# Surrogate-model predictions for known or invented materials (not calculations)

Cu₂SrO₄ (I4₁/a, No. 88), (001)-oriented surface | ML-r2SCAN meta-GGA | ionization energy 5.15 eV